Estimates, from a fitted model

Columns: ML-estimated θ_D [K]; ML-estimated melting temperature T_m [K]; ML-estimated thermal conductivity [W/(m K)]; ML-estimated average atomic volume [Å³ per atom]
Y₀.₉₂Lu₀.₀₈Ni₄B, 458 1694 30 12.5
KOsO3, 414 1596 8 12.7
Cd₂Ni, 235 893 72 18.1
HoIr2B2, 264 2226 21 14.2
LaAg₂As₂, 235 1451 5.2 22
TaNbAgW, 271 2020 31 17.1
KBi, 127 815 4.2 39
SbSe₂, 172 831 1.3 27
LuRhSb₀.₉₅Sn₀.₀₅, 249 1834 12 20
NbAsP, 502 1784 11 16.6
Sr₂SnAu, 193 1333 1.0 31
SrCu₀.₉N₀.₁Ge, 277 1273 9 23
NdIO, 203 1691 2.9 25
K2ZrTi2Sb2O2, 252 1554 2.2 21
Pd₀.₉₂Zr₀.₀₈, 283 1737 38 15.1
NaFe1.69Co0.01As2, 234 1103 2.6 18.0
Ag₃Zn₂NbO₆, 292 1372 1.6 13.3
Immm Be₂CuO₃, 682 1828 11 8.4
Zr₂.₄₄Ni₂Al₀.₅₆, 296 1504 12 17.1
BeTe₂, 255 1132 4.0 24
TbP₃, 343 1521 3.2 19.6
P4₂/mnm Ti₂.₁Ni₂Sn₀.₉, 380 1545 7.5 14.8
ErSi2Rh10, 353 1915 13 14.5
Na₀.₂₂Ca₀.₇₈Cu₃Ru₄O₁₂, 519 1507 5.9 10.2